Surrogate-model predictions

Nb$_6$C$_5$(021)/HfIr$_3$(100) interface by ML-predicted r²SCAN+rVV10 => work of separation 4.39 J m⁻²
P4/nmm TaMoN(001) on Pm-3m Ba3SnO(110) by ML-predicted r²SCAN+rVV10 => work of separation 0.69 J m⁻²
Nb(110) on LiGaO2(010) (β-NaFeO2 structure) by ML-predicted r²SCAN+rVV10 (remark: this method failed a lab check: a work of adhesion's change between two substrates) => work of separation 2.47 J m⁻²
Fd-3m YRh2(111) on Pm-3m MgPd(111) by ML-predicted r²SCAN+rVV10 => work of separation 2.74 J m⁻²